Throughout this document, values are a machine-learned model's estimates of what the named functional would produce, not calculations or measurements. Some random noise has been added.

For the S_i defect at the a-SiO<sub>2</sub>/SiGe<sub>3</sub>(001) interface (remark: an idealized interface; a learned potential made the glass), the minimum segregation energy (interface minus semiconductor interior, at the most favourable site) at the estimated DFT (r2SCAN) level of theory is about -2.99 eV.
The short answer is that the estimated hybrid DFT (HSE06) pairing energy for neutral pair from neutral constituents (isolated defects minus complex) for Mo$_{i}$-Mg$_{Ge}$ in α-Ge is 2.0 eV.
Modelling an interstitial Mo atom at the interface that Si(111) forms with VIr (remark: an idealized interface) with estimated DFT (r2SCAN), one finds that the segregation energy (minimum dopant energy over interface sites minus its energy within the semiconductor) is -1.8 eV.
The value we adopt for the estimated hybrid DFT (HSE06) pairing energy (neutral pair from neutral constituents, energy cost of separating the pair) of the Zr_i-Na_In associate in ZB indium(III) phosphide is 2.5 eV.
We report the estimated hybrid DFT (HSE06) binding energy (positive if they attract) (between neutral defects) for a defect pair of a Cr dopant on a Sn site and vanadium in an interstitial position in rutile tin(IV) oxide as 4.22 eV.
